Estimates, from a fitted model

# ML-estimated E_g [eV]; ML-estimated linear thermal expansion coefficient [10⁻⁶/K]; ML-estimated volume per atom [Å³/atom]
Sr2Ni0.3Zn0.7TeO6 = 3.97, 11.8, 12.59
indium vanadium oxide (InV₃O₉) = 2.52, 7.0, 15.79
CdCsSbSe3 = 1.84, 21.8, 32.5
C₀.₈Si₀.₂ = 3.55, 2.0, 8.12
Ga1.7Sb0.3Se0.15 = 0.72, 14.0, 22.7
Bi0.92Sb0.08Br = 0.51, 27.6, 34.2
sodium lithium zinc fluoride (Na₀.₂Li₀.₈ZnF₃) = 7.60, 19.1, 10.69
strontium yttrium silver telluride (SrYAgTe₃) = 1.52, 15.6, 30.4
sodium gallium sulfide (NaGa₃S₅) = 3.52, 12.5, 22.3
K2.95Na0.05Sb = 1.12, 36.0, 42.0
dysprosium manganese nickel oxide (Dy₂MnNiO₆) = 1.65, 9.7, 10.90
cesium potassium indium arsenide (Cs₆K₃InAs₄) = 0.82, 33.7, 39.6
Na₂NiGeO₄ = 3.47, 12.5, 12.97
Cd₃MoSe₂O₁₀ = 3.97, 14.9, 14.45
PtScCu0.9Tl0.1S3 = 1.07, 10.0, 18.41
HoNi₀.₉₂Sb₀.₉₂Si₀.₀₈ = 0.21, 11.7, 20.5